CaMn3Cu5 (space group P21/m, no. 11); ML-r2SCAN+U; C66: 45.2 GPa
W11Al4 (space group P-1, no. 2); ML-DFT (r2SCAN); C66: 127.9 GPa
NbNi3Se5 (space group Cm); ML-r2SCAN+rVV10; C66: 30.4 GPa
Sr2MgIn3 (space group Fmmm, no. 69); ML-DFT (r2SCAN); C66: 27.8 GPa
Ba3Zn2Si15GeIr9 (space group I-4m2); ML-DFT (r2SCAN); C66: 64.6 GPa
Ca3V2O8 (space group P-1, no. 2); ML-DFT (r2SCAN); C66: 37.7 GPa
Y2Ga10CuPd (space group Cmmm); ML-DFT (r2SCAN); C66: 39.6 GPa
La4RhP (space group C2/c, no. 15); ML-DFT (r2SCAN); C66: 16.1 GPa